Within ML-r²SCAN, YGe2 in No. 141 is found to have a compression modulus of 74 GPa.
Within ML-r2SCAN+rVV10 with HSE06 band edges, P21/c Pt5Se4(001) on Pna21 BeSiN2(100) (remark: this method failed a lab check) is found to have an n-SBH of 4.27 eV.
Within ML-r2SCAN+rVV10 with HSE06 band edges, Immm Na2PdO2(001) with a Pm-3m RuAl(100) overlayer (remark: this method failed a lab check) is found to have an n-SBH of 1.00 eV.
Within ML-r2SCAN+rVV10, Na(110) on ZrO2-terminated BaZrO3(001) (remark: this method failed a lab check) is found to have an interfacial cleavage energy of 0.71 J/m².
Within ML-r²SCAN, the (01-12) surface of Hf7Cu7PdSeF48 in R-3 (from the bulk band edges) is found to have a valence band maximum below the vacuum level of 7.83 eV.
a W3Pd electrode on amorphous HfO2 was studied in ML-r²SCAN (remark: a learned potential made the glass; this method failed a lab check), where its effective work function equals 4.06 eV.
Within an ML model of a learned potential, a-S-Ge-Te (24 at.% Ge and 18 at.% Te, balance S) is found to have a dens. of 3.14 g/cm^3.
P-3m1 MgCl2(0001) with an I4/mmm MoSi2(001) overlayer was studied in ML-r2SCAN+rVV10 with HSE06 band edges (remark: this method failed a lab check), where its n-SBH equals 2.57 eV.
Within ML-r2SCAN+rVV10 with HSE06 band edges, VTe2/1L-HfSe2 (remark: this method failed a lab check) is found to have an n-SBH of 0.27 eV.
Within ML-r²SCAN, Ag3Zn2Ga6 in R-3m is found to have a plasma frequency of 7.53 eV.
Within ML-r2SCAN+rVV10, RbKSiS3 in No. 12 is found to have a formation energy per atom of -1.32 eV per atom.
Fm-3m Ar(110)/Pn-3m Cu2O(111) was studied in ML-r2SCAN+rVV10 with HSE06 band edges, where its VBO (Ar − Cu2O) equals -5.87 eV.
LiAlSnTa2MoO12 in No. 113 was studied in ML-HSE06, where its estimated electronic band gap equals 3.38 eV.
Within ML-r²SCAN, crystalline W3Rh on amorphous Al2O3 (remark: a learned potential made the glass) is found to have an unrelaxed work of separation of 2.47 J/m².
amorphous Si76W24 oxynitride with 25% N was studied in ML-r2SCAN with HSE06's shift (remark: a learned potential made the glass; this method failed a lab check), where its estimated Tauc gap equals 3.83 eV.
Within ML-r²SCAN, the (0001) surface plane of F4Al5 in No. 194 is found to have a vacuum work function of 4.17 eV.
Within ML-r2SCAN+rVV10, Sn(100) on VN(001) (remark: this method failed a lab check) is found to have an interfacial cleavage energy of 0.95 J/m².
K4PbS3 in No. 9 was studied in ML-HSEsol, where its estimated electronic band gap equals 2.87 eV.
Fr2TlScBr6 in Fm-3m was studied in ML-r2SCAN+rVV10, where its estimated electronic band gap equals 3.23 eV.
Within ML-HSE06, C9H7FN2O in No. 19 is found to have an estimated electronic band gap of 4.27 eV.
Within ML-r2SCAN with HSE06 band edges, boron at the arsenic position in CoAs3 in No. 204 (remark: further charges may be stable) is found to have a transition level ε(-/0) measured from the VBM of 0.03 eV.
Within an ML model of a learned potential, a-Si-Y-Al-O (cation ratio Si:Y:Al = 88:8:4) is found to have a dens. of 2.40 g/cm^3.
amorphous As39Mg24Sn22W15 oxide was studied in ML-r2SCAN+rVV10 (remark: a learned potential made the glass), where its dens. equals 5.06 g/cm^3.
Within ML-r2SCAN with HSE06 band edges, Sb on Sn's site in BeSnAs2 in I-42d (remark: further charges may be stable) is found to have a transition level ε(0/+) measured from the VBM of 0.94 eV.
Within ML-r2SCAN+rVV10, amorphous tantalum titanium scandium oxide (Ta0.72Ti0.17Sc0.11O2.305) (remark: a learned potential made the glass) is found to have a formation energy E_f of -3.15 eV per atom.
V migration by the vacancy mechanism in Sr3VO5 in Pcca (charge: 2, path: the easiest) was studied in ML-HSE06 on a learned potential's paths, where its migration energy equals 2.25 eV.
Hf migration by the interstitial mechanism in Hf3Si2 in P4/mbm (path: the easiest) was studied in ML-r2SCAN on a learned potential's paths, where its migration energy equals 0.49 eV.
Within ML-BEEF-vdW, on RPBE's structures, the (2 1 0) surface plane of ZrSi in No. 62 is found to have an O adsorption energy (BEEF-vdW) of -1.40 eV.
The (10-13) surface of HfZrN2 in P63/mmc was studied in ML-r²SCAN, where its vacuum work function equals 3.30 eV.
Within ML-r2SCAN+rVV10, amorphous Si34N28B34H4 at 2.375 g/cm³ (remark: a learned potential made the glass) is found to have a Young's modulus of 157 GPa.
amorphous Ga9Si6Te85 was studied in ML-r2SCAN+D3 (remark: a learned potential made the glass), where its energy of formation equals 0.02 eV per atom.
MgZnNiPtS4 in No. 7 was studied in ML-r2SCAN+rVV10, where its effective mass (holes) equals 1.75 m_e.